Estimates for ideal, clean interfaces

CuS2(100)/CuAu(001)
functional: ML-r2SCAN+rVV10
ideal work of separation (W_sep): 1.99 J m⁻²

I4/mcm Fe2B(211) on R-3m Y2C(10-14)
functional: ML-r2SCAN+rVV10
ideal work of separation (W_sep): 3.14 J m⁻²

Ta2C(0001)/Rb2HgO2(101)
functional: ML-r2SCAN+rVV10
remark: this method failed a lab check: work of separation
ideal work of separation (W_sep): 0.31 J m⁻²

Fm-3m Th(100) on P63mc ZnO(10-10)
functional: ML-r2SCAN+rVV10
remark: this method failed a lab check: work of separation
ideal work of separation (W_sep): 2.23 J m⁻²

LaRu2(111)/CdTe(111)B
functional: ML-r2SCAN+rVV10
remark: this method failed a lab check: work of separation
ideal work of separation (W_sep): 2 J m⁻²

Cr3C(001)/Cu3Sn(001)
functional: ML-r2SCAN+rVV10
ideal work of separation (W_sep): 3.61 J m⁻²

Sr4As2O(001)/SiO2(001) [P4_12_12]
functional: ML-r2SCAN+rVV10
ideal work of separation (W_sep): 2.94 J m⁻²

TaB2(10-11)/CdSnP2(101)
functional: ML-r2SCAN+rVV10
remark: this method failed a lab check: work of separation
ideal work of separation (W_sep): 1.24 J m⁻²

Cu3Au(111)/Sc3InN(100)
functional: ML-r2SCAN+rVV10
ideal work of separation (W_sep): 2.77 J m⁻²

C40-type TaSi2(11−21) covered by Ga(010)
functional: ML-r2SCAN+rVV10
remark: this method has passed no lab check, and failed one on pairs that react
separation work: 2.2 J m⁻²

Ni5Ge3(110)/FeP2(010)
functional: ML-r2SCAN+rVV10
remark: this method failed a lab check: work of separation
ideal work of separation (W_sep): 2.41 J m⁻²

Zr2N2S(0001)/PbSe(100)
functional: ML-r2SCAN+rVV10
ideal work of separation (W_sep): 0.63 J m⁻²

NbRh3(100)/InPO4(011)
functional: ML-r2SCAN+rVV10
remark: this method failed a lab check: work of separation
ideal work of separation (W_sep): 2.25 J m⁻²

Tc(0001)/La2BiO2(101)
functional: ML-r2SCAN+rVV10
ideal work of separation (W_sep): 2.04 J m⁻²

cubic CdSe(110)/Bi2O2Se(103)
functional: ML-r2SCAN+rVV10
ideal work of separation (W_sep): 0.62 J m⁻²

Zr3Te(110)/RbF(100)
functional: ML-r2SCAN+rVV10
remark: this method failed a lab check: work of separation
ideal work of separation (W_sep): 0.78 J m⁻²

Pt2Si(100)/Ni3S2(01-12)
functional: ML-r2SCAN+rVV10
ideal work of separation (W_sep): 2.96 J m⁻²

MoGe2(001)/AlAs(110)
functional: ML-r2SCAN+rVV10
remark: this method failed a lab check: work of separation
ideal work of separation (W_sep): 1.69 J m⁻²

YCo5(11-21)/NbB2(10-11)
functional: ML-r2SCAN+rVV10
ideal work of separation (W_sep): 3.89 J m⁻²

CoAl(110)/Ac(111)
functional: ML-r2SCAN+rVV10
ideal work of separation (W_sep): 2.66 J m⁻²

orthorhombic perovskite-type LaScO3(001) covered by Mg(0001)
functional: ML-r2SCAN+rVV10
remark: this method failed a lab check: a work of adhesion's change between two substrates
separation work: 1.05 J m⁻²

Rh(001) on V-ended V3Si(001) (A15 structure)
functional: ML-r2SCAN+rVV10
remark: this method has passed no lab check, and failed one on pairs that react
separation work: 5.82 J m⁻²

SrSnO3(010)/BeS(110)
functional: ML-r2SCAN+rVV10
ideal work of separation (W_sep): 0.95 J m⁻²

TiRe(100)/HfSi2(010)
functional: ML-r2SCAN+rVV10
ideal work of separation (W_sep): 5.8 J m⁻²

P4/nmm ZrS(001) on Pca21 HfO2(100)
functional: ML-r2SCAN+rVV10
remark: this method failed a lab check: work of separation
ideal work of separation (W_sep): 1.78 J m⁻²

TaTe4(100)/NbTe4(100)
functional: ML-r2SCAN+rVV10
ideal work of separation (W_sep): 0.43 J m⁻²

Pt(110)/YB4(100)
functional: ML-r2SCAN+rVV10
ideal work of separation (W_sep): 4.56 J m⁻²

Mg-terminated aluminium diboride-type MgB2(0001) covered by Li(110)
functional: ML-r2SCAN+rVV10
remark: this method has passed no lab check, and failed one on pairs that react
separation work: 1.37 J m⁻²

InSb(100)/CuPN2(101)
functional: ML-r2SCAN+rVV10
ideal work of separation (W_sep): 1.63 J m⁻²

Im-3m Ta(100) on Pm-3m ScPt3(100)
functional: ML-r2SCAN+rVV10
ideal work of separation (W_sep): 5.18 J m⁻²

Y4C5(010)/Ni3C(10-14)
functional: ML-r2SCAN+rVV10
ideal work of separation (W_sep): 3.56 J m⁻²

NbGe2(10-11)/PbBr2(001)
functional: ML-r2SCAN+rVV10
remark: this method failed a lab check: work of separation
ideal work of separation (W_sep): 0.68 J m⁻²